{"compound": "cubic ZnO(100) contacted by bcc Mo(111)", "method": "ML-r²SCAN+rVV10 with HSE06 band edges", "remark": "this method failed a lab check", "electron barrier height [eV]": -0.01}
{"compound": "Fm-3m AcH2(111) on Pna21 ZnCl2(010)", "method": "ML-r²SCAN+rVV10 with HSE06 band edges", "remark": "this method failed a lab check", "electron barrier height [eV]": 0.68}
{"compound": "cubic ScNiSb(110) contacted by bcc Ta(110)", "method": "ML-r²SCAN+rVV10 with HSE06 band edges", "remark": "this method failed a lab check", "electron barrier height [eV]": 0.17}
{"compound": "P63/mmc La(0001) on P-4m2 InGaSb2(001) [zincblende (100)]", "method": "ML-r²SCAN+rVV10 with HSE06 band edges", "remark": "this method failed a lab check", "electron barrier height [eV]": -0.04}
{"compound": "cubic RbHgF3(110) contacted by cubic ZrRu(110), fit 2", "method": "ML-r²SCAN+rVV10 with HSE06 band edges", "remark": "this method failed a lab check", "electron barrier height [eV]": -0.05}
{"compound": "cubic Na2Se(111) contacted by C49 ZrSi2(021)", "method": "ML-r²SCAN+rVV10 with HSE06 band edges", "remark": "this method failed a lab check", "electron barrier height [eV]": 1.62}
{"compound": "tetragonal CuBSe2(110) contacted by tetragonal ZrH2(101)", "method": "ML-r²SCAN+rVV10 with HSE06 band edges", "remark": "this method failed a lab check", "electron barrier height [eV]": 1.27}
{"compound": "Pm-3m RuAl(110) on Fm-3m MgO(100), fit 2", "method": "ML-r²SCAN+rVV10 with HSE06 band edges", "remark": "this method failed a lab check", "electron barrier height [eV]": 3.49}
{"compound": "monoclinic As2Te3(001) contacted by δ-Ni2Si(101)", "method": "ML-r²SCAN+rVV10 with HSE06 band edges", "remark": "this method failed a lab check", "electron barrier height [eV]": 0.20}
{"compound": "Pnnm Pd2B(110) on F-43m CuCl(110)", "method": "ML-r²SCAN+rVV10 with HSE06 band edges", "remark": "this method failed a lab check", "electron barrier height [eV]": 1.54}
{"compound": "orthorhombic BaZnF4(110) contacted by fcc Cu(111)", "method": "ML-r²SCAN+rVV10 with HSE06 band edges", "remark": "this method failed a lab check", "electron barrier height [eV]": 3.02}
{"compound": "cubic CsPbF3(110) contacted by cubic LaNi2(110)", "method": "ML-r²SCAN+rVV10 with HSE06 band edges", "remark": "this method failed a lab check", "electron barrier height [eV]": 0.96}
{"compound": "rhombohedral LiTaO3(11-20) contacted by cubic MgAg(110)", "method": "ML-r²SCAN+rVV10 with HSE06 band edges", "remark": "this method failed a lab check", "electron barrier height [eV]": 0.55}
{"compound": "cubic CsF(110) contacted by cubic Pd3Sn(111)", "method": "ML-r²SCAN+rVV10 with HSE06 band edges", "remark": "this method failed a lab check", "electron barrier height [eV]": 3.49}
{"compound": "cubic SrS(100) contacted by TiSi2(010) [Cmcm]", "method": "ML-r²SCAN+rVV10 with HSE06 band edges", "remark": "this method failed a lab check", "electron barrier height [eV]": 0.63}
{"compound": "tetragonal SnO2(101) contacted by fcc Cu(100)", "method": "ML-r²SCAN+rVV10 with HSE06 band edges", "remark": "this method failed a lab check", "electron barrier height [eV]": 0.03}
{"compound": "orthorhombic Ba5Sb4(100) contacted by rhombohedral Ni3Se2(11-20)", "method": "ML-r²SCAN+rVV10 with HSE06 band edges", "remark": "this method failed a lab check", "electron barrier height [eV]": 0.40}
{"compound": "orthorhombic PbO(100) contacted by tetragonal TaO2(100)", "method": "ML-r²SCAN+rVV10 with HSE06 band edges", "remark": "this method failed a lab check", "electron barrier height [eV]": 1.71}
{"compound": "trigonal GeO2(10-10) contacted by marcasite-type NiSb2(010)", "method": "ML-r²SCAN+rVV10 with HSE06 band edges", "remark": "this method failed a lab check", "electron barrier height [eV]": 1.83}
{"compound": "Pm-3n W(100) on Immm CsS(101)", "method": "ML-r²SCAN+rVV10 with HSE06 band edges", "remark": "this method failed a lab check", "electron barrier height [eV]": 1.40}
{"compound": "orthorhombic BaH2(100) contacted by hexagonal WN(10-12)", "method": "ML-r²SCAN+rVV10 with HSE06 band edges", "remark": "this method failed a lab check", "electron barrier height [eV]": 1.35}
{"compound": "P6/mmm ZrB2(10-11) on Fm-3m Rb2PbCl6(100)", "method": "ML-r²SCAN+rVV10 with HSE06 band edges", "remark": "this method failed a lab check", "electron barrier height [eV]": 0.32}
{"compound": "Fd-3m LaPt2(110) on P-3m1 Ge2Sb2Te5(0001)", "method": "ML-r²SCAN+rVV10 with HSE06 band edges", "remark": "this method failed a lab check", "electron barrier height [eV]": 0.10}
{"compound": "tetragonal Ca2ZnN2(001) contacted by rutile RuO2(100)", "method": "ML-r²SCAN+rVV10 with HSE06 band edges", "remark": "this method failed a lab check", "electron barrier height [eV]": 1.37}
{"compound": "Pm-3m SmRh(111) on P-4m2 Ga2AsP(100) [zincblende (110)]", "method": "ML-r²SCAN+rVV10 with HSE06 band edges", "remark": "this method failed a lab check; 4f levels left out", "electron barrier height [eV]": 1.06}
{"compound": "orthorhombic InPO4(011) contacted by delafossite PtCoO2(0001)", "method": "ML-r²SCAN+rVV10 with HSE06 band edges", "remark": "this method failed a lab check", "electron barrier height [eV]": 1.79}
{"compound": "rhombohedral Y6WO12(11-20) contacted by monoclinic CuAl(10-1)", "method": "ML-r²SCAN+rVV10 with HSE06 band edges", "remark": "this method failed a lab check", "electron barrier height [eV]": 0.57}
{"compound": "cubic IrP3(110) contacted by orthorhombic ScSi(111)", "method": "ML-r²SCAN+rVV10 with HSE06 band edges", "remark": "this method failed a lab check", "electron barrier height [eV]": 1.02}
{"compound": "rhombohedral LaAlO3(0001) contacted by cubic SrTl(100)", "method": "ML-r²SCAN+rVV10 with HSE06 band edges", "remark": "this method failed a lab check", "electron barrier height [eV]": 0.76}
{"compound": "orthorhombic PdF4(010) contacted by cubic VN(100)", "method": "ML-r²SCAN+rVV10 with HSE06 band edges", "remark": "this method failed a lab check", "electron barrier height [eV]": 0.82}
{"compound": "Pm-3m AuZn(110) on Fm-3m ZrO2(111)", "method": "ML-r²SCAN+rVV10 with HSE06 band edges", "remark": "this method failed a lab check", "electron barrier height [eV]": 1.31}
{"compound": "rhombohedral KNdTe2(0001) contacted by delafossite PtCoO2(0001)", "method": "ML-r²SCAN+rVV10 with HSE06 band edges", "remark": "this method failed a lab check; 4f levels left out", "electron barrier height [eV]": 1.47}